These calculated values have been blurred a little, so none is exact

baddeleyite-type HfO<sub>2</sub>, H<sub>i</sub>-Ta<sub>Hf</sub> by approximate HSE => (2+/0) level relative to the valence band maximum 3.21 eV